Crystal & Functional & Remark & Work of separation W_sep [J m⁻²] \\
\hline
Sn(100) on TiB(101) & ML-r²SCAN+rVV10 & this method failed a lab check & 2.3 \\
Mo(110) on B-terminated NbB2(0001) & ML-r²SCAN+rVV10 & this method failed a lab check & 5.5 \\
Ce(111) on TaN-terminated Ta2N(11−21) & ML-r²SCAN+rVV10 & this method failed a lab check & 3.2 \\
Al(111) on Y2SiO5(−111) (X2 oxyorthosilicate structure) & ML-r²SCAN+rVV10 & this method failed a lab check & 1.0 \\
CuPd(110) on Ti-terminated Ti3AlC2(0001) & ML-r²SCAN+rVV10 & this method failed a lab check & 4.9 \\
Re(0001) on LaOBr(001) & ML-r²SCAN+rVV10 & this method failed a lab check & 0.5 \\
Al3Sc(111) on SiO2(111) (α-cristobalite structure) & ML-r²SCAN+rVV10 & this method failed a lab check & 0.8 \\
Ta(110) on TiSi(110) & ML-r²SCAN+rVV10 & this method failed a lab check & 3.8 \\
TiN(001) on MgWO4(010) & ML-r²SCAN+rVV10 & this method failed a lab check & 0.8 \\
Cu(001) on α-silicon nitride-type Si3N4(10−10) & ML-r²SCAN+rVV10 & this method failed a lab check & 2.1 \\
Ni(001) on MgTiO3(0001) & ML-r²SCAN+rVV10 & this method failed a lab check & 1.1 \\
Ir(111) on ZnF2(100) (rutile structure) & ML-r²SCAN+rVV10 & this method failed a lab check & 0.7 \\